Rough figures, taken from calculations and perturbed at random.

If approximate DFT-HSE06 is used for Hf migration by the interstitial mechanism in InP (F-43m, zinc-blende, charge +2), the resulting 3D migration barrier is about 1.06 eV.
For In(i) diffusion in AlAs (q=+3), the approximate DFT-HSE06 3D migration barrier is 1.72 eV.
Checked the approximate DFT-HSE06 migration energy barrier along the [0 1 0] direction for Pd(i) diffusion in F3Y (Pnma, orthorhombic, q=+2, unpaired electrons: 2) (remark: If the spin changes on the way, to 0 unpaired electrons, the barrier in HSE06 could be as low as 1.63 eV) and got about 1.9 eV.
For reference, the approximate DFT-r2SCAN 3D migration barrier for vacancy-assisted diffusion of substitutional phosphorus on nitrogen sites in NTi is about 3.3 eV.
The 3D migration barrier that approximate DFT-HSE06 assigns to La(i) diffusion in GaP (q=+3) is 0.89 eV.
At the approximate DFT-r2SCAN level, the 3D migration barrier for Zr migration by the vacancy mechanism in Al (Fm-3m, fcc, on Al's site, paired with a vacancy of Al) is 1.57 eV.
Within approximate DFT-r2SCAN, the migration energy barrier along the [0 0 1] direction for vacancy-assisted diffusion of substitutional germanium on zirconium sites in O2Zr (P21/c, monoclinic, q=-4) comes to about 2.29 eV.
If you need the migration energy barrier along the [1 2 -1] direction for Co(i) diffusion in AlLaO3 (R-3c, rhombohedral, q=+1) (remark: At the highest saddle the closed shell isn't the lowest electronic state; If the spin changes on the way, to 2 unpaired electrons, the barrier in r2SCAN could be as low as 1.99 eV; If the spin changes on the way, to 2 unpaired electrons, the barrier in HSE06 could be as low as 1.74 eV), approximate DFT-r2SCAN gives about 3.6 eV.
System: vacancy-assisted diffusion of substitutional zinc on gold sites in Au; functional: approximate DFT-r2SCAN; 3D migration barrier: about 0.47 eV.
Method: approximate DFT-HSE06; property: migration energy for two-dimensional diffusion in the (0 0 1) plane; structure: Ti(i) diffusion in FOY (R-3m, rhombohedral, q=+4) (remark: r2SCAN's barrier changed by +0.55 eV from the smaller supercell to the larger, so it may not be converged in the cell's size; In r2SCAN a form with the displaced host atom further from the guest, or the host further rearranged, lies up to 0.8 eV below the lowest compact form; In r2SCAN the search met a form with two or more host atoms on other elements' sites, 3.5 eV under the path's top; The r2SCAN search in 96 sites also met a path whose top is at only about 2.0 eV); value: 2.55 eV.
